Rough figures, taken from calculations and perturbed at random

| Compound | Case | Method | Remark | Result |
|---|---|---|---|---|
| hexagonal La2O3 | substitutional germanium on the lanthanum sublattice next to a H_i interstitial | approximate HSE06 | the host may rearrange around Ge_La–H_i(-2); some electrons of Ge_La–H_i(-3) may be the host's own; the host may rearrange around Ge_La–H_i(-3) | distance of the -2/-3 level below the conduction band -0.11 eV |
| Hf0.5Zr0.5O2 in hafnia's polar orthorhombic form, with Hf and Zr in alternate (001) planes | substitutional lanthanum on the zirconium sublattice paired with an Y_Hf substitution | approximate HSE06 | the host may rearrange around La_Zr–Y_Hf(+2); the host may rearrange around La_Zr–Y_Hf(+1) | depth of the +2/+1 level below the CBM 4.73 eV |